# Neural-network predictions (not simulated directly)

ML-r²SCAN run on K3VO4 (tripotassium vanadate) [No. 164], (20-21)-oriented surface finished: surface formation energy = 0.36 J m-2
ML-r²SCAN run on CaVN2 (calcium vanadium nitride) [No. 166], (10-14)-oriented surface finished: surface formation energy = 0.61 J m-2
ML-r²SCAN run on Ca2Co3Fe5 intermetallic [No. 72], (100)-oriented surface finished: surface formation energy = 1.48 J m-2
ML-r²SCAN+rVV10 run on La5InSnTeS9 [P21], (10-1) surface finished: surface formation energy = 0.68 J m-2
ML-r²SCAN run on Ta21In4B14C18 (10-12) [No. 164] finished: surface formation energy = 2.03 J m-2
ML-r²SCAN run on LiVIrGa [F-43m], (100) surface finished: surface formation energy = 2.33 J m-2
ML-r²SCAN run on Hf3Zn4Si4 (hafnium zinc silicide) [No. 71], (110)-oriented surface finished: surface formation energy = 0.92 J m-2
ML-r²SCAN run on Rh36PSi17C18 (11-20) [No. 187] finished: surface formation energy = 1.85 J m-2
ML-r²SCAN+rVV10 run on SrPt3Bi3 intermetallic [No. 176], (10-10)-oriented surface finished: surface formation energy = 0.68 J m-2
ML-r²SCAN run on Tl2HgS2 (thallium mercury sulfide) [No. 2], (1-10)-oriented surface finished: surface formation energy = 0.15 J m-2
ML-r²SCAN run on ScP2 [P-6m2], (10-11) surface finished: surface formation energy = 0.81 J m-2
ML-r²SCAN run on Hg2In4Sn3 intermetallic [No. 139], (211)-oriented surface finished: surface formation energy = 0.33 J m-2
ML-r²SCAN+rVV10 run on TaON (tantalum oxynitride) [No. 14], (111)-oriented surface finished: surface formation energy = 1.83 J m-2
ML-r²SCAN run on Ti5Si (titanium silicide) [No. 227], (311)-oriented surface finished: surface formation energy = 2.03 J m-2
ML-r²SCAN+U run on FePO4 [P21/c], (011) surface finished: surface formation energy = 0.60 J m-2
ML-r²SCAN+rVV10 run on PbC6P2H18F4 (001) [No. 14] finished: surface formation energy = 0.14 J m-2